Rough figures, taken from calculations and perturbed at random

α-Al2O3 (R-3c), Cl on the O sublattice with the V_O defect as its nearest neighbour | approximate HSE06 | (+3/+2) level measured from the valence band maximum: 3.64 eV